1. C<sub>6</sub>H<sub>12</sub>Li<sub>2</sub>O<sub>12</sub>Te<sub>2</sub> [No. 2]: ML-r2SCAN and r2SCAN+rVV10 sub-bandgap reflectance 0.07
2. VKBr<sub>3</sub> [No. 167]: ML-HSE06 hybrid DFT sub-bandgap reflectance 0.08
3. AlBe<sub>2</sub>RaBO<sub>6</sub> [No. 1]: ML-r2SCAN meta-GGA sub-bandgap reflectance 0.08
4. Ca<sub>4</sub>P<sub>2</sub>O<sub>9</sub> [No. 165]: ML-HSE06 hybrid DFT sub-bandgap reflectance 0.065
5. Sr2Mn2O4S [Pnma]: ML-HSE06 hybrid DFT sub-bandgap reflectance 0.12
6. AlTiY<sub>3</sub>SrSO<sub>8</sub> [No. 9]: ML-HSE06 hybrid DFT sub-bandgap reflectance 0.11
7. Li2CdO2 [Cmc21]: ML-HSE06 hybrid DFT sub-bandgap reflectance 0.10
8. W<sub>3</sub>MgBa<sub>2</sub>O<sub>12</sub> [No. 166]: ML-HSE06 hybrid DFT sub-bandgap reflectance 0.11